Estimated by a model fitted to DFT

compound & functional & remark & result \\
\hline
Ti$_2$AlC(0001) deposited on cubic La(111) & ML-predicted r2SCAN+rVV10 & - & work of separation per unit area 2.73 J/m2 \\
Cu$_2$GeTe$_3$(121) deposited on Ti$_3$Al(10$\bar{1}$0) & ML-predicted r2SCAN+rVV10 & - & work of separation per unit area 2.99 J/m2 \\
ZrSi$_2$(021) deposited on BiFeO$_3$(11$\bar{2}$0) & ML-predicted r2SCAN+rVV10 & this method failed a lab check: work of separation & work of separation per unit area 2.35 J/m2 \\
P63/mmc WSe2(0001) on Pnma SrZrO3(101) & ML-predicted r2SCAN+rVV10 & - & work of separation per unit area 0.48 J/m2 \\
fcc Co(111) deposited on Zr$_3$Te(101) & ML-predicted r2SCAN+rVV10 & - & work of separation per unit area 3.01 J/m2 \\
CaZnF$_4$(112) deposited on MgCO$_3$(10$\bar{1}$4) & ML-predicted r2SCAN+rVV10 & - & work of separation per unit area 0.86 J/m2 \\
Nb(110) deposited on LaNbO$_4$(010) & ML-predicted r2SCAN+rVV10 & this method failed a lab check: work of separation & work of separation per unit area 1.53 J/m2 \\
LaOS(110) deposited on La$_2$O$_2$Se(0001) & ML-predicted r2SCAN+rVV10 & - & work of separation per unit area 0.88 J/m2 \\
Mo$_3$Ga(110) deposited on ZrRh$_3$(111) & ML-predicted r2SCAN+rVV10 & - & work of separation per unit area 4.54 J/m2 \\
YGa$_2$(11$\bar{2}$0) deposited on Li$_2$O(111) & ML-predicted r2SCAN+rVV10 & this method failed a lab check: work of separation & work of separation per unit area 0.69 J/m2 \\
I4/mcm W2B(101) on Fm-3m PbTe(100) & ML-predicted r2SCAN+rVV10 & this method failed a lab check: work of separation & work of separation per unit area 2.02 J/m2 \\
Ce(111) on Ni$_2$Si(101) & ML-predicted r2SCAN+rVV10 & this method has passed no lab check, and failed one on pairs that react & interface separation energy 3.43 J/m2 \\
C2/m Ni3Sn4(001) on Fddd Ag2SO4(011) & ML-predicted r2SCAN+rVV10 & this method failed a lab check: work of separation & work of separation per unit area 1.17 J/m2 \\
In(101) deposited on K(110) & ML-predicted r2SCAN+rVV10 & - & work of separation per unit area 0.77 J/m2 \\
TiGa$_3$(112) deposited on InBi(102) & ML-predicted r2SCAN+rVV10 & - & work of separation per unit area 1.13 J/m2 \\
Cs$_2$P$_3$(001) deposited on BAsO$_4$(100) & ML-predicted r2SCAN+rVV10 & - & work of separation per unit area 0.62 J/m2 \\
Sb$_2$Te(0001) deposited on Ni$_2$In$_3$(01$\bar{1}$1) & ML-predicted r2SCAN+rVV10 & - & work of separation per unit area 0.93 J/m2 \\
K(110) on CeO2(111) (fluorite structure) & ML-predicted r2SCAN+rVV10 & this method failed a lab check: a work of adhesion's change between two substrates & interface separation energy 1.03 J/m2 \\
Ca$_3$WO$_6$(001) deposited on BeTe(100) & ML-predicted r2SCAN+rVV10 & - & work of separation per unit area 2.1 J/m2 \\
ZrGe(001) deposited on Ni$_3$C(01$\bar{1}$2) & ML-predicted r2SCAN+rVV10 & - & work of separation per unit area 3.51 J/m2 \\
VTc(111) deposited on BiI$_3$(0001) & ML-predicted r2SCAN+rVV10 & this method failed a lab check: work of separation & work of separation per unit area 1.56 J/m2 \\
YbPd(111) deposited on ZnSnF$_6$(01$\bar{1}$2) & ML-predicted r2SCAN+rVV10 & this method failed a lab check: work of separation & work of separation per unit area 3.3 J/m2 \\
Sb(0001) on Y2Si2O7(110) (thortveitite structure) & ML-predicted r2SCAN+rVV10 & this method failed a lab check: a work of adhesion's change between two substrates & interface separation energy 0.32 J/m2 \\
Ni$_3$B(001) deposited on Rb$_2$Se$_3$(110) & ML-predicted r2SCAN+rVV10 & this method failed a lab check: work of separation & work of separation per unit area 1.3 J/m2 \\
Pt$_2$Si(101) deposited on Co$_2$FeSi(111) & ML-predicted r2SCAN+rVV10 & - & work of separation per unit area 4.63 J/m2 \\
ZnSiN$_2$(120) deposited on Li$_3$PO$_4$(100) & ML-predicted r2SCAN+rVV10 & - & work of separation per unit area 1.99 J/m2 \\
Pmn21 WTe2(001) on Fd-3m Ti2C(111) & ML-predicted r2SCAN+rVV10 & - & work of separation per unit area 2.21 J/m2 \\
CaS(100) deposited on BaNb$_2$O$_6$(021) & ML-predicted r2SCAN+rVV10 & - & work of separation per unit area 0.57 J/m2 \\
ErMg(110) deposited on Lu$_2$Si$_2$O$_7$(110) & ML-predicted r2SCAN+rVV10 & this method failed a lab check: work of separation & work of separation per unit area 1.32 J/m2 \\
PtSb(10$\bar{1}$1) deposited on Nb(110) & ML-predicted r2SCAN+rVV10 & - & work of separation per unit area 3.34 J/m2 \\
NbGa$_3$(112) deposited on SnWO$_4$(010) & ML-predicted r2SCAN+rVV10 & this method failed a lab check: work of separation & work of separation per unit area 1.05 J/m2 \\
Ta$_3$Al$_2$C(100) deposited on TiRu(100) & ML-predicted r2SCAN+rVV10 & - & work of separation per unit area 5.73 J/m2 \\